LaAsSiO6 (P-6c2); ML-r2SCAN meta-GGA; shear elastic modulus 78 GPa
Hf(0001) (P63/mmc)/ScAlN2(100) (Pmc21) [wurtzite (11-20)] junction; ML-r²SCAN+rVV10 (remark: this method failed a lab check); ideal work of separation (W_sep) 3.0 J m-2
Si0.6In0.4O0.72N0.72 on GaN; ML-r²SCAN with hybrid band edges (remark: a learned potential made the glass; this method failed a lab check); conduction band offset (Si0.6In0.4O0.72N0.72 minus GaN) 0.2 eV
ZnYPO (R-3m, #166), interstitial hydrogen atom; an ML model of the study of a defect (r²SCAN, against HSE06's band edges) (remark: further charges may be stable); E_form (mid-gap Fermi level, growth conditions favoring the defect) 0.8 eV